Calculated results with some random noise added

When the +3 state of interstitial As atoms in crystalline InGaZnO4, with Ga and Zn ordered in rows is calculated with approximate r2SCAN, the migration barrier (along [0 1 0]) is 1.76 eV. When K migration by the interstitial mechanism in Y2O3 [Ia-3] (bixbyite, charge +1) is calculated with approximate r2SCAN, the diffusion barrier (in all three dimensions) is 1.61 eV.